These calculated values have been blurred a little, so none is exact.

In the case of C substituting for As at the AlAs/GaAs(001) heterointerface (0.78·10¹⁴ at./cm²), the segregation energy from bulk AlAs from approximate r²SCAN is about -0.1 eV.
The short answer is that the approximate r²SCAN segregation energy from bulk In$_{0.5}$Al$_{0.5}$As for substitutional Be on the Al or In site at the In$_{0.5}$Al$_{0.5}$As/InP(001) heterointerface (0.72·10¹⁴ at./cm²) is about 0.0 eV.
For an interfacial Pb_Ge or Pb_Si defect in the Si$_{0.5}$Ge$_{0.5}$/Si(001) heterostructure (1.69·10¹⁴ at./cm²) (remark: the alloy is an ordered stand-in), we find the approximate HSE segregation energy from bulk Si$_{0.5}$Ge$_{0.5}$ to be about 0.00 eV.
The segregation energy from bulk Si obtained with approximate HSE for Se_Ge or Se_Si at the interface between Si and the Si$_{0.75}$Ge$_{0.25}$(001) substrate (1.66·10¹⁴ at./cm²) (remark: the alloy is an ordered stand-in) is about 0.0 eV.
Estimated segregation energy from bulk Si$_{0.5}$Ge$_{0.5}$ for Na as an interstitial at the interface of Si0.5Ge0.5 on Si(001) (0.84×10¹⁴ per cm²) (remark: the alloy is an ordered stand-in) (approximate r²SCAN): 0.04 eV.
If you need the segregation energy from bulk GaAs for substitutional B on the Ga or In site at the In$_{0.25}$Ga$_{0.75}$As/GaAs(001) heterointerface (0.78·10¹⁴ at./cm²), approximate r²SCAN gives -0.12 eV.
